None of the values below was calculated or measured; each is a machine-learned estimate of what the named method would yield. Some random noise has been added.

The surrogate DFT (r2SCAN) data give the work of separation (relaxed separated slabs minus the joined interface, per unit area, with the impurity on its preferred side) for a layer of Sn(100) on a substrate of KCl(001) (rock salt structure) with F impurities at 5.1e14 cm⁻² sandwiched between them (remark: not checked against measurements) as 0.2 J/m².
Question: For Cr on Ge's site next to Zr on Ge's site in diamond-cubic Ge (Fd-3m), what is the binding energy (positive if they attract) (between neutral defects) in surrogate hybrid DFT (HSE06)? Answer: 1.5 eV.
In surrogate DFT (r2SCAN), the relaxed work of separation (cost per unit area of detaching the film, with the impurity on the more favourable face) associated with the Bi(0001)/NiGe(011) (MnP structure) boundary decorated with 4.2 atoms of O per square nanometre (remark: not checked against measurements) is 0.5 J/m².
Density functional theory with surrogate hybrid DFT (HSE06) puts the association energy for neutral defects (positive means attraction) for Li on W's site next to interstitial Cu in 2H-WSe2 (P63/mmc) at 1.9 eV.
The surrogate DFT (r2SCAN) number for the relaxed work of separation of the Cu(111)/YF3(010) (β-YF3 structure) interface after the addition of 5.4 Si atoms per square nanometre (remark: not checked against measurements) is 0.0 J/m².
The complex binding energy (positive means attraction) for neutral defects obtained with surrogate hybrid DFT (HSE06) for C on O's site next to Sc on Ce's site in ceria (CeO2) (Fm-3m) is about -0.4 eV.
Estimated relaxed work of separation (cost per unit area of detaching the film, with the impurity on the more favourable face) for Fe(110) on TiN(001) (rock salt structure) with an amount of S equivalent to 0.70 ML where the two meet (remark: this method has passed no lab check, and failed one on pairs that react) (surrogate r²SCAN+rVV10): 0.8 J/m².
Method: surrogate r²SCAN+rVV10; property: interfacial work of separation (both surfaces relaxed, impurity retained by the one that binds it more strongly); structure: an overlayer of RuAl(110) on NaCl(110) (rock salt structure) with S impurities at 1.4e15 cm⁻² at the buried interface (remark: this method failed a lab check: a work of adhesion's change between two substrates); value: 0.4 J/m².
